Surrogate-model predictions for known or invented materials (not simulated directly):

tetragonal Co2NiCu (#123) by ML-r2SCAN → shear modulus of elasticity 86 GPa
Ba9Sr3Ge4O20 (I4/mcm) by ML-r2SCAN+rVV10 → shear modulus of elasticity 47.2 GPa
triclinic CaLa2YIn2As4 (#2) by ML-r2SCAN+rVV10 → shear modulus of elasticity 34.9 GPa
Ca2PdZn (P4/mmm) by ML-r2SCAN → shear modulus of elasticity 22.3 GPa
triclinic LaGa3O3 (#2) by ML-r2SCAN → shear modulus of elasticity 35.7 GPa
tetragonal Hf4PdAu (#123) by ML-r2SCAN → shear modulus of elasticity 56 GPa
triclinic Cs2PdIrF8 (#2) by ML-r2SCAN → shear modulus of elasticity 8.2 GPa
Bi16CuNi7O48 (C2/m) by ML-r2SCAN+U → shear modulus of elasticity 67 GPa
cubic Er2OsPt (#225) by ML-r2SCAN → shear modulus of elasticity 58 GPa
cubic La3MgO (#221) by ML-r2SCAN+rVV10 → shear modulus of elasticity 35.7 GPa
tetragonal Pt6CuAl (#123) by ML-r2SCAN → shear modulus of elasticity 80 GPa
cubic NaCaP (#216) by ML-r2SCAN → shear modulus of elasticity 24.5 GPa